Estimates for ideal, clean interfaces

Within estimated r2SCAN+rVV10, tetragonal MgF2(100) with a tetragonal Mn2Au(001) overlayer (remark: this method failed a lab check: work of separation) is found to have an ideal work of separation of 0.5 J m⁻².
Within estimated r2SCAN+rVV10, cubic LaPd3(111) with a cubic TiN(100) overlayer is found to have an ideal work of separation of 1.69 J m⁻².
P-62m TaN(10-10) on F-43m LiZnP(110) was studied in estimated r2SCAN+rVV10 (remark: this method failed a lab check: work of separation), where its ideal work of separation equals 1.87 J m⁻².
cubic MnS(100) with a cubic LaNi2(100) overlayer was studied in estimated r2SCAN+rVV10 (remark: this method failed a lab check: work of separation), where its ideal work of separation equals 1.78 J m⁻².
Within estimated r2SCAN+rVV10, hexagonal MoP(10-10) with a cubic Nb(110) overlayer is found to have an ideal work of separation of 4.62 J m⁻².
tetragonal AlInAs2(001) [zincblende (100)] with a tetragonal CuAl2(110) overlayer was studied in estimated r2SCAN+rVV10 (remark: this method failed a lab check: work of separation), where its ideal work of separation equals 1.17 J m⁻².
Within estimated r2SCAN+rVV10, Cc Cu2GeS3(010) on Fm-3m MnS(100) is found to have an ideal work of separation of 0.75 J m⁻².
a film of Ir(111) on Sc2Si2O7(110) was studied in estimated r2SCAN+rVV10 (remark: this method failed a lab check: a work of adhesion's change between two substrates), where its ideal work of separation equals 0.96 J m⁻².
cubic Mo3Ge(100) with a hexagonal Hf(10-10) overlayer was studied in estimated r2SCAN+rVV10, where its ideal work of separation equals 5 J m⁻².
Within estimated r2SCAN+rVV10, Cmcm VB(111) on Fd-3m YRh2(100) is found to have an ideal work of separation of 4.02 J m⁻².
Within estimated r2SCAN+rVV10, cubic PbS(100) with a monoclinic Lu2Si2O7(010) overlayer is found to have an ideal work of separation of 1.08 J m⁻².
Within estimated r2SCAN+rVV10, cubic Cs2ZrCl6(110) with a cubic ZrB12(110) overlayer (remark: this method failed a lab check: work of separation) is found to have an ideal work of separation of 0.46 J m⁻².
cubic InP(100) with a cubic CuI(100) overlayer was studied in estimated r2SCAN+rVV10, where its ideal work of separation equals 1.53 J m⁻².
P63/mmc Ti2GaN(10-11) on Fm-3m Pt(100) was studied in estimated r2SCAN+rVV10, where its ideal work of separation equals 4.61 J m⁻².
Within estimated r2SCAN+rVV10, Fm-3m ScS(100) on I4/mmm TiGa3(101) is found to have an ideal work of separation of 1.26 J m⁻².
orthorhombic HfSi(210) with a cubic ZrC(100) overlayer was studied in estimated r2SCAN+rVV10, where its ideal work of separation equals 2.12 J m⁻².